According to ML-r2SCAN+rVV10 and r2SCAN, BaMgZnP2 [Cmc2_1, No. 36] has a maximum longitudinal piezoelectric strain constant of 19.1 pC/N.
According to ML-r2SCAN+rVV10, an orthorhombic CaBr2(010)/orthorhombic K2PtS2(011) stack has a minimum interfacial distance of 2.95 angstrom.
According to ML-r2SCAN+rVV10 shifted to the HSE06 gap, K7TaAs4 [Pmn2_1, No. 31] has a theoretical maximum power conversion efficiency of a 0.5 μm thick solar cell from direct absorption of 22.5 %.
At the ML-DFT (r2SCAN) level, La2SbO5 [P2_1, No. 4] shows a cohesive energy of 6.06 eV per atom.
At the ML-r2SCAN+U+rVV10 shifted to the HSE06 gap level, Sc3SeBr7 [P4/nmm, No. 129] shows an estimated excess of the optical onset over the energy gap of 0.221 eV.
According to ML-r2SCAN+rVV10 and r2SCAN, chlorine dioxide [P2_1/c, No. 14] has a band center of the strongest IR absorption of 851 cm^-1.
According to ML-DFT (r2SCAN), Sr2AuGa3 [Fmmm, No. 69] has an absorptive part of the interband relative permittivity at 1.25 eV of 23.0.
At the ML-DFT (r2SCAN) level, Ba2LuBO5 [Imma] shows a total infrared intensity of 7525 km/mol.
According to ML-r2SCAN+rVV10, a neutral strontium vacancy (VSr) in SrGa4As4Se [R3m, No. 160] (under strontium-rich conditions) has an unrelaxed defect formation energy of 4.82 eV.
According to ML-DD-r2SCANH with spin-orbit coupling, Ba2ZnSi2O7 [P-42_1m, No. 113] has a DD-r²SCANH Eg(min. direct) − Eg(fundamental) of 0.279 eV.
At the ML-r2SCAN shifted to the HSE06 gap level, ordered KRbSr0.5Ca0.5C2O6 [P-1, No. 2] shows an estimated excess of the optical onset over the energy gap of 1.094 eV.
According to ML-r2SCAN+rVV10 with HSE06 band edges, Pmn21 Cu2CdSiS4(010) on F-43m DyNiSb(100) (remark: 4f levels left out) has a conduction band offset ΔEc (positive if lower in DyNiSb) of 0.43 eV.
According to ML-DFT (r2SCAN), a neutral nitrogen vacancy (VN) in Ca3NbN2 [P6_3/mmc, No. 194] has a vacancy-induced change in total magnetic moment of 0.009 Bohr magnetons.
According to ML-r2SCAN+rVV10 with HSE06 band edges, Dy on Te's site in AgCuCdSiTe4 [I-4] (remark: further charges may be stable; 4f levels left out) has a (0/−) defect level below the bottom of the conduction band of 0.33 eV.
According to ML-DFT (r2SCAN), Gd6RuPt2 [P-62m, No. 189] has a mass per unit volume of 10.5 g/cm^3.
At the ML-DFT (r2SCAN) level, SrLaGa2Si2Pt2W2 [Pmm2, No. 25] shows a product of resistivity and electron mean free path along the least favourable axis of 61 ×10⁻¹⁶ Ω m².
At the ML-r2SCAN with HSE06 band edges level, a hydrogen interstitial (H_i) in ordered Sc0.125Ga0.875N [Cm, No. 8] (at the chemical potential limit most favorable to the defect) (remark: further charges may be stable) shows a formation energy E_f of the defect with charge +1 for a Fermi level at the top of the valence band of -0.54 eV.
According to ML-r2SCAN+U, Cu11V5O16 [Pm] has a cell volume per atom of 11.3 A^3/atom.
At the ML-DFT (r2SCAN) level, Mg3ZrPd12 [P4/mmm, No. 123] shows a small-sphere absorption in water over the 400–700 nm range of 13.9 μm²/μm³.
According to ML-DFT (r2SCAN), In2GaF9 [P321] has a maximum g33 over all directions of 70 mV m/N.
At the ML-DFT (r2SCAN) level, Zr3Ti3GaSb2 [P-62m, No. 189] shows an estimated band-gap energy (incl. SOC) of 0.00 eV.
At the ML-DFT (r2SCAN) level, Sr2Al2SiO7 [P2_1, No. 4] shows an electronic polarizability αe of 14.5 Å³ per formula unit.
At the ML-DFT (r2SCAN) level, V4GaB3 [P6_3/mmc, No. 194] shows a highest lattice vibrational frequency of 752 cm^-1.
According to ML-r2SCAN+U, In2AlCrO6 [R3, No. 146] has a mn* parallel to the (001) plane of 0.36 m₀.
According to ML-r2SCAN+rVV10, a Ce(001)/4H-structured SiC(10−10) stack (remark: this method failed a lab check) has an adhesion work (no more than twice the surface energy of the metal) of 3.02 J m⁻².
At the ML-DFT (r2SCAN) level, Ga7Ag3Te3S9 [I212121] shows a universal anisotropy index A^U of 0.65.
According to ML-r2SCAN+rVV10 with HSE06 band edges, a silicon-on-aluminum substitution (SiAl) in lithium aluminum telluride [I-42d, No. 122] (at the chemical potential limit most favorable to the defect) (remark: further charges may be stable) has a formation energy E_f of the defect with charge +1 for a Fermi level at the top of the valence band of -0.71 eV.
According to ML-DFT (r2SCAN), FPtTi [Cm] has a product of resistivity and electron mean free path along the least favourable axis of 174 ×10⁻¹⁶ Ω m².
According to ML-DFT (r2SCAN), Y4MnSe3 [Cmmm, No. 65] has a 66 component of the elastic stiffness tensor in Voigt notation of 32.4 GPa.
According to ML-r2SCAN+rVV10, a (0001)-oriented surface of SbGeTe3 [R-3, No. 148] (from the bulk band edges) has a CBM depth below vacuum of 4.27 eV.
At the ML-DFT (r2SCAN) level, FeCo2Rh9 [P4/mmm, No. 123] shows a minimum plasma frequency of 5.20 eV.
At the ML-DFT (r2SCAN) level, Pt2Au5 [C2/m] shows an absorptive part of the interband relative permittivity at 3 eV of 10.3.